# Estimates from a network trained on simulations for real and hypothetical materials (not simulated directly)

We ran ML-HSE06 on NaHoBr4 (P-1) (remark: 4f levels left out) and found that its estimated band gap is 4.98 eV.
When rhombohedral Li3ScSn4 (R-3m) is calculated with ML-r2SCAN, the shear modulus μ is 18.5 GPa.
When the SrZrO3/SrSn0.75Hf0.25O3 heterojunction on a (001) GdScO3 substrate is calculated with an ML model of a dielectric-dependent hybrid+SOC (remark: this method failed a lab check), the valence band discontinuity ΔE_v (positive if higher in SrZrO3) is 0.21 eV.
When a dilute Ag solute in Ta (Im-3m) is calculated with ML-r2SCAN, the solution enthalpy referenced to the pure solute element is 1.00 eV.
We ran ML-r2SCAN+rVV10 with HSE06 band edges on P-62m Pd2Si(10-10) on I-42d CuAlSe2(110) (remark: this method failed a lab check) and found that its Φ_Bn is 1.27 eV.
When amorphous Ta13.7Si10.1Sc8.8O67.5 is calculated with ML-HSE06 (remark: a learned potential made the glass), the estimated gap with tail states is 5.03 eV.
We ran ML-r2SCAN+rVV10 on amorphous Ga21.6Y18.4O60 (remark: a learned potential made the glass) and found that its mass density (ρ) is 5.18 g/cm³.
When Nb incorporated on the Zr sublattice (Nb_Zr) in rhombohedral Sr7Zr(BO3)6 (R-3) is calculated with ML-HSE06 (remark: further charges may be stable), the acceptor level (0/−) above E_v is 4.16 eV.
We ran ML-r2SCAN on tetragonal Ba2LaMg (P4mm) and found that its shear modulus μ is 9.5 GPa.
When tetragonal HfPd2Mg3 (P4/mmm) is calculated with ML-r2SCAN, the bulk elastic modulus is 90 GPa.
When an Al interstitial (Al_i) in monoclinic strontium indate (P21/c) (growth conditions most conducive to defect formation) is calculated with ML-r2SCAN with HSE06 band edges (remark: further charges may be stable), the E_form (E_F at midgap) is -0.38 eV.
We ran ML-r2SCAN+rVV10 on monoclinic ZrWO4(111) surface (C2/m) and found that its surface energy per unit area is 1.48 J/m2.
We ran ML-HSE06+D3 on rhombohedral thorium ditelluride (R-3m) and found that its estimated band gap is 1.68 eV.
We ran ML-r2SCAN+rVV10 on the Re(10-10)/monolayer Bi2Te3 junction and found that its unrelaxed work of separation W_sep is 3.25 J/m2.
We ran ML-r2SCAN+rVV10 on the (10-12) surface of Fr2SrHgAt6 (P-3m1) and found that its ionization energy is 5.51 eV.
We ran ML-r2SCAN on hexagonal LaPt2Ga(10-10) surface (P63/mmc) and found that its work function Φ is 3.71 eV.
We ran ML-r2SCAN on monoclinic Pt6Ag5 (C2/m) and found that its ω_p is 4.28 eV.
We ran ML-r2SCAN on monoclinic RbTa3O8 (P21/c) and found that its formation energy is -3.03 eV/atom.
When monoclinic Ca3BiAs (P21/c) is calculated with ML-r2SCAN+rVV10, the formation energy is -1.18 eV/atom.
When hexagonal cesium nickel chloride(11-20) surface (P63/mmc) (from the bulk band edges) is calculated with ML-HSE06, the ionization energy is 7.61 eV.
We ran ML-r2SCAN on cubic hafnium(IV) nitride (I-43d) and found that its orientation-averaged linear expansion coefficient α(300 K) is 9.4 ppm/K.
We ran ML-PBEsol on half-Heusler FeTiTe and found that its shear modulus μ is 82 GPa.
When chromium dissolved at low concentration in hexagonal aluminum (P63/mmc) is calculated with ML-r2SCAN, the solution enthalpy referenced to the pure solute element is -0.23 eV.
When LaOI (P4/nmm) is calculated with ML-r2SCAN and r2SCAN+rVV10, the ε(0) is 12.1.